Estimates, from a fitted model

Each compound, then its ML-estimated formation enthalpy [eV/atom]
ReV₃ is -0.24
MgO₆Si₂Sr (C2/c, No. 15) is -3.33
GdIr₀.₈Rh₁.₂ is -0.72
OAs is -1.04
C₃Li₃MoO₅P₃ is -1.35
N₂O₇Si₂Zr₃ is -3.07
FeH₂ (Fm-3m, No. 225) is 0.00
FOTb is -4.21
Fe₅Lu is -0.09
Br₆In₃Sb is -0.84
I4/mmm ZrFeP is -1.10
Sb4S9 is -0.23
Ca₂CrF₄ is -3.46
Cs3YBr6 is -2.19
LaRh is -0.71
Im-3m Ge7Mg3 is -0.06
CaO₈P₂Zn₂ is -2.64
Ni₃Sc is -0.43
Ag₂FeSe₄Si (Pc, No. 7) is -0.37
Al₅Dy₃O₁₂ is -3.66
Al₃Cr is -0.16
H₂₄MnO₁₈Sb₂ is -1.16
As₆Ga₂InNa₉ is -0.54
Zr₂.₂₄Sn₁.₇₆ is -0.74
OsSe₁.₅₇₆S₀.₃₉₄ is -0.43
MoSe₃ is -0.49
Ni3FeO is -0.48
Co3Zn4 is -0.11
C₃K₆O₉Tm is -2.15
H₁₀Sr₂Zn₃ (C2/m, No. 12) is -0.28
R-3m Ge4Sb2Te7 is -0.20
Ba₃GeRb₂Se₆ is -1.65